Estimates, from a fitted model

Columns: ML-estimated lattice parameter c [Å]; ML-estimated Young's modulus [gigapascals]
ReGa0.9Pt0.1Si (space group P4/nmm) = 8.94 318
NdCaSi (space group P6/mmm) = 7.04 88
SrMg2Bi2 (space group P-3m1) = 7.33 58
Na10Ga6P3 (space group P42/mnm) = 11.48 41.5
LiNb0.74Ta0.26O3 (space group R3c) = 14.74 169
Mn2V2Zn2S9 (space group P3c1) = 8.59 61